Output of a DFT surrogate for materials that may not exist (not simulated directly).

According to ML-r2SCAN with HSE06's shift, a-La2O3-ZrO2-Ta2O5 (47.3 mol% ZrO2 and 2.3 mol% Ta2O5, balance La2O3) (remark: a learned potential made the glass; this method failed a lab check) has an estimated Tauc gap of 5.12 eV.
According to ML-r2SCAN with HSE06's shift, a-In2O3-Ta2O5-GeO2-ZnO (24.6 mol% In2O3, 24.6 mol% Ta2O5 and 13.4 mol% ZnO, balance GeO2) (remark: a learned potential made the glass; this method failed a lab check) has an estimated Tauc gap of 4.12 eV.
According to ML-r2SCAN with HSE06's shift, amorphous Hf54Al46 oxynitride with 14% N (remark: a learned potential made the glass; this method failed a lab check) has an estimated Tauc gap of 4.48 eV.
According to ML-r2SCAN with HSE06's shift, a-Nb64S23Se13 (remark: a learned potential made the glass; this method failed a lab check) has an estimated Tauc gap of 2.78 eV.
According to ML-r2SCAN with HSE06's shift, a-HfO2-SiO2-Al2O3 (33.3 mol% SiO2 and 7.5 mol% Al2O3, balance HfO2) (remark: a learned potential made the glass; this method failed a lab check) has an estimated Tauc gap of 5.84 eV.
At the ML-r2SCAN with HSE06's shift level, a-B2O3-SiO2-CaO (31.8 mol% CaO and 27.4 mol% B2O3, balance SiO2) (remark: a learned potential made the glass; this method failed a lab check) shows an estimated Tauc gap of 6.95 eV.
According to ML-r2SCAN with HSE06's shift, amorphous In2O3/Al2O3-doped SnO2 (16.6 mol% In2O3 and 6.1 mol% Al2O3) (remark: a learned potential made the glass; this method failed a lab check) has an estimated Tauc gap of 2.30 eV.
At the ML-r2SCAN with HSE06's shift level, a-BaO-HfO2-Sc2O3 (42.1 mol% HfO2 and 2.6 mol% Sc2O3, balance BaO) (remark: a learned potential made the glass; this method failed a lab check) shows an estimated Tauc gap of 4.99 eV.
At the ML-r2SCAN with HSE06's shift level, a-Hf0.86Zr0.14OxNy (N/(N+O) = 0.6) (remark: a learned potential made the glass; this method failed a lab check) shows an estimated Tauc gap of 2.99 eV.
According to ML-r2SCAN with HSE06's shift, amorphous As23Si10Te3Se64 (remark: a learned potential made the glass; this method failed a lab check) has an estimated Tauc gap of 1.68 eV.
According to ML-r2SCAN with HSE06's shift, amorphous Hf66Pb28Zr6 oxide (remark: a learned potential made the glass; this method failed a lab check) has an estimated Tauc gap of 3.77 eV.
According to ML-r2SCAN with HSE06's shift, a-Al0.55Si0.41W0.04OxNy (N/(N+O) = 0.13) (remark: a learned potential made the glass; this method failed a lab check) has an estimated Tauc gap of 5.28 eV.
At the ML-r2SCAN with HSE06's shift level, a-WO3-Y2O3-SiO2 (26.1 mol% SiO2 and 13.6 mol% Y2O3, balance WO3) (remark: a learned potential made the glass; this method failed a lab check) shows an estimated Tauc gap of 4.39 eV.
According to ML-r2SCAN with HSE06's shift, a-SiO2-K2O-ZrO2-Li2O (22.1 mol% ZrO2, 17.8 mol% K2O and 4.9 mol% Li2O, balance SiO2) (remark: a learned potential made the glass; this method failed a lab check) has an estimated Tauc gap of 5.74 eV.
At the ML-r2SCAN with HSE06's shift level, a-Al0.52B0.48OxNy (N/(N+O) = 0.64) (remark: a learned potential made the glass; this method failed a lab check) shows an estimated Tauc gap of 4.57 eV.
According to ML-r2SCAN with HSE06's shift, a-Si0.88Mg0.12OxNy (N/(N+O) = 0.43) (remark: a learned potential made the glass; this method failed a lab check) has an estimated Tauc gap of 5.26 eV.
According to ML-r2SCAN with HSE06's shift, a-Hf0.84Al0.1Sc0.06O1.92 (remark: a learned potential made the glass; this method failed a lab check) has an estimated Tauc gap of 5.51 eV.
At the ML-r2SCAN with HSE06's shift level, a-As25Se59Ti16 (remark: a learned potential made the glass; this method failed a lab check) shows an estimated Tauc gap of 1.48 eV.
According to ML-r2SCAN with HSE06's shift, a-Y0.9Ti0.06Sr0.04O1.51 (remark: a learned potential made the glass; this method failed a lab check) has an estimated Tauc gap of 4.73 eV.
According to ML-r2SCAN with HSE06's shift, a-B2O3-SiO2-GeO2 (29 mol% SiO2 and 26.1 mol% GeO2, balance B2O3) (remark: a learned potential made the glass; this method failed a lab check) has an estimated Tauc gap of 6.49 eV.
According to ML-r2SCAN with HSE06's shift, amorphous Si65B18Al10Mg7 oxide (remark: a learned potential made the glass; this method failed a lab check) has an estimated Tauc gap of 7.28 eV.
According to ML-r2SCAN with HSE06's shift, a-Hf0.77Sr0.15Zr0.08O1.85 (remark: a learned potential made the glass; this method failed a lab check) has an estimated Tauc gap of 5.47 eV.
At the ML-r2SCAN with HSE06's shift level, a-S51Si38Te11 (remark: a learned potential made the glass; this method failed a lab check) shows an estimated Tauc gap of 2.44 eV.
At the ML-r2SCAN with HSE06's shift level, a-Ta2O5-Al2O3-HfO2 (30.4 mol% Ta2O5 and 29.6 mol% Al2O3, balance HfO2) (remark: a learned potential made the glass; this method failed a lab check) shows an estimated Tauc gap of 4.94 eV.